Estimated by a model fitted to DFT

Fm-3m GeTe(110) on I-42d AgAlS2(101) was studied in ML-estimated r2SCAN+rVV10, where its W_sep equals 0.7 J/m^2.
Within ML-estimated r2SCAN+rVV10, orthorhombic Ta5B6(010)/hexagonal Mo2GaC(10-10) is found to have a W_sep of 3.2 J/m^2.
the interface between La(001) and NaF(001) was studied in ML-estimated r2SCAN+rVV10 (remark: this method failed a lab check: a work of adhesion's change between two substrates), where its W_sep equals 0.4 J/m^2.
Within ML-estimated r2SCAN+rVV10, Fm-3m ZrB12(111) on Pm-3m VRh3(100) is found to have a W_sep of 5.8 J/m^2.
F-43m ZnSe(110) on F-43m NdPdBi(110) was studied in ML-estimated r2SCAN+rVV10, where its W_sep equals 0.9 J/m^2.
Within ML-estimated r2SCAN+rVV10, P212121 BaGeO3(001) on P63/mmc SrAgP(10-14) is found to have a W_sep of 0.7 J/m^2.
Within ML-estimated r2SCAN+rVV10, tetragonal CuAl2(101)/cubic La(110) is found to have a W_sep of 2.5 J/m^2.
Within ML-estimated r2SCAN+rVV10, cubic PmPo(100)/tetragonal TiAl3(101) is found to have a W_sep of 1.6 J/m^2.
tetragonal Mo2N(001)/trigonal CdAs2O6(10-12) was studied in ML-estimated r2SCAN+rVV10 (remark: this method failed a lab check: work of separation), where its W_sep equals 2.2 J/m^2.
Al(111) on WC-ended W2C(110) (ζ-Fe2N structure) was studied in ML-estimated r2SCAN+rVV10 (remark: this method has passed no lab check, and failed one on pairs that react), where its W_sep equals 3.4 J/m^2.
Within ML-estimated r2SCAN+rVV10, P4/nmm ZrSiS(001) on P63/m Nb3Se4(11-20) is found to have a W_sep of 0.5 J/m^2.
rutile-type RuO2(101)/tetragonal Ga2AsP(001) [zincblende (100)] was studied in ML-estimated r2SCAN+rVV10 (remark: this method failed a lab check: work of separation), where its W_sep equals 1 J/m^2.
Within ML-estimated r2SCAN+rVV10, tetragonal CoPt(101)/triclinic Ca2V2O7(001) (remark: this method failed a lab check: work of separation) is found to have a W_sep of 0.9 J/m^2.
P6422 TaSi2(10-10) on Pbam Ca2SnO4(101) was studied in ML-estimated r2SCAN+rVV10 (remark: this method failed a lab check: work of separation), where its W_sep equals 2.2 J/m^2.
hexagonal BaAg5(11-21)/cubic Laves phase LuIr2(110) was studied in ML-estimated r2SCAN+rVV10, where its W_sep equals 2.6 J/m^2.
hexagonal Mo2GaC(0001)/trigonal CaMg2As2(0001) was studied in ML-estimated r2SCAN+rVV10 (remark: this method failed a lab check: work of separation), where its W_sep equals 2 J/m^2.